Surrogate-model predictions

compound, space group, case, theory, remark, result
c-Si, -, Si_i defect next to the P-on-Si substitution, ML-estimated HSE06, shallow levels aren't counted, transition level above valence band (0/-1) 0.83 eV
C, Fd-3m, extra Cr atom between lattice sites immediately neighbouring Cr at an interstitial site, ML-estimated HSE06, shallow levels aren't counted, +2/+1 level relative to the VBM 2.26 eV
rutile GeO2, P42/mnm, Ga_Ge-Ga_Ge complex, estimated HSE06, shallow levels aren't counted, (-1/-2) level measured from the valence band maximum 0.9 eV
β-Si3N4, P63/m, P on the N sublattice and the B_Si substitutional defect side by side, surrogate HSE06, shallow levels aren't counted, ε(+1/0) referenced to the valence band edge 1.65 eV
rock-salt MgO, -, Cl-on-O substitution in the first coordination shell of one Li atom in place of a host Mg atom, estimated HSE06, shallow levels aren't counted, +1/0 charge-state transition energy above the VBM 0.13 eV
β-Ga2O3, -, Te_O substitutional defect as a nearest neighbour of the Te_O substitutional defect, ML-HSE06, shallow levels aren't counted, (+2/0) level measured from the valence band maximum 1.92 eV
low quartz (SiO2), -, nearest-neighbour configuration of the H_i defect and a single Ga atom replacing O, ML-predicted HSE06, shallow levels aren't counted, transition level above valence band (+1/0) 2.53 eV
4H-SiC, -, 1NN complex of one Sn atom in place of a host Si atom with the O_C substitutional defect, ML-estimated HSE06, shallow levels aren't counted, ε(+2/+1) − E_V 1.73 eV
polar orthorhombic HfO2, Pca21, nearest-neighbor pair of a H_i interstitial and silicon replacing an oxygen atom, ML-estimated HSE06, shallow levels aren't counted, energy of the +1/-1 transition above the valence band top 3.14 eV
monoclinic ZrO2, P21/c, P on Zr's site next to interstitial N, ML-estimated HSE06, shallow levels aren't counted, (+2/0) level measured from the valence band maximum 2.37 eV
rutile TiO2, -, Cl on O's site next to S on O's site, ML-predicted HSE06, shallow levels aren't counted, transition level above valence band (+3/+1) 1.58 eV
wurtzite GaN, -, Na_i defect in the first coordination shell of one C atom in an interstitial position, ML-predicted HSE06, shallow levels aren't counted, ε(+2/+1) − E_V 1.3 eV
orthorhombic Si2N2O, -, nearest-neighbor pair of a missing Si atom and S on the O site, ML-HSE06, shallow levels aren't counted, energy of the 0/-2 transition above the valence band top 3.25 eV
hexagonal La2O3, -, Be substituting for La in the first coordination shell of the Ta-on-La substitution, surrogate HSE06, shallow levels aren't counted, thermodynamic charge transition level (+3/+1) from the valence band 0.91 eV
wurtzite AlN, -, C_N-La_Al complex, ML-predicted HSE06, shallow levels aren't counted, transition level above valence band (+4/+3) 0.42 eV
α-Al2O3, R-3c, nearest-neighbour configuration of Sb occupying one Al site and the C_Al substitutional defect, surrogate HSE06, shallow levels aren't counted, thermodynamic +3/+1 level above the valence band 3.8 eV
"Hf0.5Zr0.5O2 in hafnia's polar orthorhombic form, with Hf and Zr in alternate (001) planes", -, Cu on Zr's site next to Ti on Zr's site, surrogate HSE06, shallow levels aren't counted, thermodynamic -3/-4 level above the valence band 4.31 eV
wurtzite BeO, P63mc, Ga on Be's site next to Nb on Be's site, estimated HSE06, shallow levels aren't counted, ε(-2/-3) − E_V 9.21 eV
bixbyite Y2O3, -, Hf_Y substitution next to La replacing an Y atom, ML-predicted HSE06, shallow levels aren't counted, transition level above valence band (0/-1) 5.42 eV